Estimates, from a fitted model

Columns: ML-estimated electron effective mass m_e* [m₀]; ML-estimated heat of formation [eV/atom]; ML-estimated optical dielectric constant
P0.85As0.15 (space group Ia-3) is 0.324 -0.02 11.0
As2Mg (space group I4122) is 0.278 -0.40 8.9
Ag0.94Tl0.06In5S8 is 0.208 -0.68 6.5
In5LiSe8 is 0.163 -0.73 6.6
Hg0.02Mg0.98Se is 0.327 -1.5 5.9
Pb0.99Eu0.01Te is 0.055 -0.38 31.8
P2Sb2Se9Tl6 is 0.303 -0.31 9.7
InYZn3O6 is 0.300 -2.3 3.75
S3ScTl3 is 0.62 -1.0 8.3
BiCl is 0.276 -0.64 7.7
BiClSe (space group P63mc) is 0.310 -0.66 8.6
KAg3S0.5Te1.5 is 0.163 -0.45 7.6
AsF3 is 1.68 -2.2 2.27
CdLa2Se4 is 0.345 -1.8 7.0
HgS4Sn2 is 0.288 -0.45 7.8
Zn2.9Cd1.1Se4 is 0.132 -0.8 6.0
Hg9B2N8 is 0.200 0.29 7.3
FeO6Tb3 is 7.0 -3.3 4.11
Sr0.2Eu2.8In2P4 is 0.265 -1.1 11.4
GeI3 is 1.00 -0.32 5.4
Pb0.5Sn0.5Se is 0.077 -0.46 24.5
AsCs5O4Te (space group P4/nmm) is 1.10 -1.6 3.39
W0.95Ta0.05O2 is 1.25 -2.1 7.5
Be2Na4SiTe7Tl2 is 0.54 -0.60 6.6
Cd3In8Se15 is 0.139 -0.65 6.7
H2C2Se3 is 1.64 0.26 4.94
Ga2Se4O11 is 1.05 -1.3 3.52
CaGe4O10Rb2 is 0.445 -2.2 2.80
SiBr is 0.62 -0.57 5.1
ISb is 0.221 -0.20 10.6
KSe is 0.472 -1.1 3.43
Cl3Tl (space group C2/m) is 0.80 -0.8 3.59